Estimated by a model fitted to DFT

ML-predicted r2SCAN+rVV10 run on hexagonal WN(0001) deposited on tetragonal Mo5Ge3(101) finished: work of interfacial separation = 5.76 J/m2
ML-predicted r2SCAN+rVV10 run on Fm-3m NbC(100) on Ccce AuSn4(110) finished: work of interfacial separation = 0.98 J/m2
ML-predicted r2SCAN+rVV10 run on hexagonal Pm(0001) deposited on cubic Ta(110) finished: work of interfacial separation = 3.08 J/m2
ML-predicted r2SCAN+rVV10 run on orthorhombic CsS(010) deposited on trigonal Hf2N2S(0001) finished: work of interfacial separation = 0.47 J/m2
ML-predicted r2SCAN+rVV10 run on Ir(001) deposited on B-terminated HfB2(0001) (aluminium diboride type) (remark: this method has passed no lab check, and failed one on pairs that react) finished: work of separation (WoS) = 5.4 J/m2
ML-predicted r2SCAN+rVV10 run on hexagonal Os(0001) deposited on orthorhombic SrSn(001) finished: work of interfacial separation = 2.33 J/m2
ML-predicted r2SCAN+rVV10 run on trigonal V6C5(0001) deposited on trigonal Ba5Ta4O15(0001) (remark: this method failed a lab check: work of separation) finished: work of interfacial separation = 0.46 J/m2
ML-predicted r2SCAN+rVV10 run on cubic HfO2(110) deposited on rhombohedral Fe2O3(01-12) finished: work of interfacial separation = 2.01 J/m2
ML-predicted r2SCAN+rVV10 run on rhombohedral Bi2Te2S(0001) deposited on cubic SrF2(111) finished: work of interfacial separation = 0.26 J/m2
ML-predicted r2SCAN+rVV10 run on orthorhombic LaGaO3(001) deposited on rhombohedral Sr3V2O8(01-12) finished: work of interfacial separation = 1.17 J/m2
ML-predicted r2SCAN+rVV10 run on monoclinic Co2Al9(101) deposited on tetragonal Sn(110) finished: work of interfacial separation = 2.02 J/m2
ML-predicted r2SCAN+rVV10 run on cubic TiIr3(100) deposited on hexagonal WS2(0001) (remark: this method failed a lab check: work of separation) finished: work of interfacial separation = 1.78 J/m2
ML-predicted r2SCAN+rVV10 run on Bi(0001) deposited on Si3N4(10−10) (β-silicon nitride structure) (remark: this method failed its lab check) finished: work of separation (WoS) = 0.65 J/m2
ML-predicted r2SCAN+rVV10 run on cubic TaIr3(111) deposited on rhombohedral PtCoO2(01-12) finished: work of interfacial separation = 3.04 J/m2
ML-predicted r2SCAN+rVV10 run on orthorhombic Cu3Al(001) deposited on cubic NdS(100) finished: work of interfacial separation = 1.7 J/m2
ML-predicted r2SCAN+rVV10 run on cubic ThNiSn(110) deposited on trigonal ZrS2(0001) finished: work of interfacial separation = 1.27 J/m2